Estimates for ideal, clean interfaces

NdHg (110) on a FeB (001) substrate
functional: estimated r²SCAN+rVV10
work of separation per unit area: 2.7 J m⁻²

DyCl₃ (010) on a K₂Te (110) substrate
functional: estimated r²SCAN+rVV10
work of separation per unit area: 0.3 J m⁻²

Tb (0001) on an AlN (101̄0) substrate
functional: estimated r²SCAN+rVV10
remark: this method failed a lab check: work of separation
work of separation per unit area: 2.5 J m⁻²

Al-ended Nb₂AlC (0001)–K (110) interface
functional: estimated r²SCAN+rVV10
remark: this method has passed no lab check, and failed one on pairs that react
interface separation energy: 0.9 J m⁻²

La(111) on Sc2Si2O7(110) (thortveitite structure)
functional: estimated r²SCAN+rVV10
remark: this method failed a lab check: a work of adhesion's change between two substrates
interface separation energy: 1.2 J m⁻²

R32 Ni3S2(10-11) on P4/nmm ThOTe(001)
functional: estimated r²SCAN+rVV10
remark: this method failed a lab check: work of separation
work of separation per unit area: 0.9 J m⁻²

MgBe₂N₂ (101̄1) on a CdO (100) substrate
functional: estimated r²SCAN+rVV10
work of separation per unit area: 1.1 J m⁻²

SrTl (111) on a Ge₂ON₂ (100) substrate
functional: estimated r²SCAN+rVV10
remark: this method failed a lab check: work of separation
work of separation per unit area: 3 J m⁻²

P42/mnm MgH2(100) on I-42m Cu2CdGeTe4(001)
functional: estimated r²SCAN+rVV10
work of separation per unit area: 0.7 J m⁻²

I41/amd CaCrO4(101) on P-3m1 MgI2(0001)
functional: estimated r²SCAN+rVV10
work of separation per unit area: 0.3 J m⁻²

HfB₂ (101̄1) on a FeSe₂ (001) substrate
functional: estimated r²SCAN+rVV10
remark: this method failed a lab check: work of separation
work of separation per unit area: 2.2 J m⁻²

Cr₂O₃ (0001) on a LiOH (001) substrate
functional: estimated r²SCAN+rVV10
work of separation per unit area: 1 J m⁻²

Pt₂Ge (112̄1) on a WC (112̄0) substrate
functional: estimated r²SCAN+rVV10
work of separation per unit area: 4 J m⁻²

RuAl (110) on a Ti₂AlN (0001) substrate
functional: estimated r²SCAN+rVV10
work of separation per unit area: 5.3 J m⁻²

TaN-ended Ta₂N (101̄1)–Pt (001) interface
functional: estimated r²SCAN+rVV10
remark: this method has passed no lab check, and failed one on pairs that react
interface separation energy: 4.2 J m⁻²

trigonal GeO₂ (101̄0) on a BiGaO₃ (010) substrate
functional: estimated r²SCAN+rVV10
work of separation per unit area: 1.4 J m⁻²